{"formula": "α-lithium aluminum hexafluoride", "xc": "ML-r²SCAN shifted to the HSE06 gap", "refractive index nc at 589 nm": 1.39}